Machine-learning estimates, not calculations

crystal & theory & remark & interfacial work of separation [J/m2] \\
\hline
P63mc ZnO(11-20) on P42/mbc SeO2(100) & estimated r2SCAN+rVV10 & - & 0.5 \\
C2/m Nb6C5(11-1) on P4/mmm NbIr(101) & estimated r2SCAN+rVV10 & - & 3.7 \\
film of tetragonal InGaSb$_{2}$ (100) [zincblende (110)] on cubic Li$_{2}$AgSb (110) & estimated r2SCAN+rVV10 & - & 1.2 \\
Ag (111)/SrMoO$_{4}$ (112) (scheelite structure) stack & estimated r2SCAN+rVV10 & this method failed a lab check: a work of adhesion's change between two substrates & 0.6 \\
film of B2 PrHg (110) on Mn5Si3-type Ti$_{5}$Si$_{3}$ (10$\bar{1}$1) & estimated r2SCAN+rVV10 & - & 2.3 \\
film of cubic CoGa (110) on cubic BaO (100) & estimated r2SCAN+rVV10 & this method failed a lab check: work of separation & 0.7 \\
film of rhombohedral Y$_{2}$C (10$\bar{1}$4) on rhombohedral Sb$_{2}$Te$_{2}$Se (0001) & estimated r2SCAN+rVV10 & this method failed a lab check: work of separation & 1.9 \\
film of B1 ThSe (100) on bct In (101) & estimated r2SCAN+rVV10 & - & 1.3 \\
film of B1 LiF (100) on cubic RuTe$_{2}$ (110) & estimated r2SCAN+rVV10 & - & 0.2 \\
Ti(0001) on Ti-ended Ti3SiC2(0001) (312 MAX structure) & estimated r2SCAN+rVV10 & this method has passed no lab check, and failed one on pairs that react & 4.1 \\
film of orthorhombic PdSi (101) on cubic BaSe (100) & estimated r2SCAN+rVV10 & this method failed a lab check: work of separation & 0.8 \\
Ir (001)/ZnTiO$_{3}$ (0001) (ilmenite structure) stack & estimated r2SCAN+rVV10 & this method failed a lab check: a work of adhesion's change between two substrates & 1.3 \\
film of orthorhombic GdScO$_{3}$ (001) on orthorhombic HfGeTe$_{4}$ (010) & estimated r2SCAN+rVV10 & - & 0.3 \\
film of orthorhombic V$_{2}$B$_{3}$ (111) on cubic TiN (100) & estimated r2SCAN+rVV10 & - & 2.5 \\
film of CsCl-type TiRe (100) on rutile-type RuO$_{2}$ (101) & estimated r2SCAN+rVV10 & - & 4.4 \\
film of cubic LaPd$_{3}$ (100) on tetragonal WB (001) & estimated r2SCAN+rVV10 & - & 3.5 \\